Estimates for ideal, clean interfaces

compound, theory, remark, result
In(101) on BaSO4(100) (baryte structure), ML-r2SCAN+rVV10, this method failed a lab check: a work of adhesion's change between two substrates, ideal work of separation (W_sep) 0.4 J/m²
P42/mnm MoO2(100) on Fm-3m Ca(100), ML-r2SCAN+rVV10, -, separation work 2.73 J/m²
I4/mcm W5Si3(110) on P63/mmc Zn(0001), ML-r2SCAN+rVV10, -, separation work 2.84 J/m²
NiAl (110) (Pm-3m)/Ag2SeO4 (001) (Fddd), ML-r2SCAN+rVV10, this method failed a lab check: work of separation, separation work 2.19 J/m²